Calculated results with some random noise added

approximate HSE06 run on monoclinic HfO2 (P21/c), Ba_Hf-S_O pair (remark: Ba_Hf–S_O(+4) may not be converged) finished: ε(+4/+2) above the valence band maximum = 1.93 eV